compound & theory & valence-band offset (Na2Se minus InGaN2) [eV] \\
\hline
film of Na2Se(111) on InGaN2(010) [wurtzite (10-10)] & ML-r2SCAN+rVV10 with HSE06 band edges & -0.79 \\